Output of a DFT surrogate.

crystal	theory	unrelaxed work of separation [J/m²]
NiSi2(111) contact to 1L MoSe2	ML-r²SCAN+rVV10	0.39
Ir(110) contact to 1L BiOBr	ML-r²SCAN+rVV10	0.76
Tl(10-10) contact to 1L arsenene	ML-r²SCAN+rVV10	0.42
TiN(100) contact to 1L WSi2N4	ML-r²SCAN+rVV10	0.46
Cd(0001) contact to 1L WS2	ML-r²SCAN+rVV10	0.44
Ca2N contact to 1L GaTe	ML-r²SCAN+rVV10	1.48
monolayer α-In2Se3 (tetrahedral In down) on Ga(010)	ML-r²SCAN+rVV10	0.47
W(100) contact to 1L GeSe	ML-r²SCAN+rVV10	5.16
TaSe2 contact to 1L SnS2	ML-r²SCAN+rVV10	0.24
Nb(110) contact to 1L SnO	ML-r²SCAN+rVV10	1.57
Au(110) contact to 1L α-In2Se3 (octahedral In down)	ML-r²SCAN+rVV10	0.87
monolayer SnS on TiS2	ML-r²SCAN+rVV10	0.40
VN(100) contact to 1L PtS2	ML-r²SCAN+rVV10	0.95
Ta2Se contact to 1L WS2	ML-r²SCAN+rVV10	0.34
monolayer Bi2Se3 on 1T-TaS2	ML-r²SCAN+rVV10	0.27
HfTe2 contact to 1L ZrSe2	ML-r²SCAN+rVV10	0.24
CoSi2(110) contact to 1L WSSe (S side down)	ML-r²SCAN+rVV10	0.57
monolayer Bi2Te3 on CuZn(110)	ML-r²SCAN+rVV10	0.79
monolayer BiOI on PdTe2	ML-r²SCAN+rVV10	0.23
Rh(110) contact to 1L MoSSe (Se side down)	ML-r²SCAN+rVV10	1.57
NbS2 contact to 1L WSe2	ML-r²SCAN+rVV10	0.36
Pb(110) contact to 1L SnSe2	ML-r²SCAN+rVV10	0.70
CuZn(110) contact to 1L GeSe	ML-r²SCAN+rVV10	1.12
monolayer h-BN on Co(0001)	ML-r²SCAN+rVV10	0.86
monolayer HfS2 on Re(10-10)	ML-r²SCAN+rVV10	2.18
VN(100) contact to 1L ZrNCl	ML-r²SCAN+rVV10	0.54
monolayer arsenene on Ni(111)	ML-r²SCAN+rVV10	1.70
Cu3Au(111) contact to 1L HfS2	ML-r²SCAN+rVV10	0.80
NiAl(110) contact to 1L GaSe	ML-r²SCAN+rVV10	0.32
monolayer GaTe on RhTe2	ML-r²SCAN+rVV10	0.28
RuAl(110) contact to 1L PtSe2	ML-r²SCAN+rVV10	1.81
Ir(100) contact to 1L TiS3	ML-r²SCAN+rVV10	3.09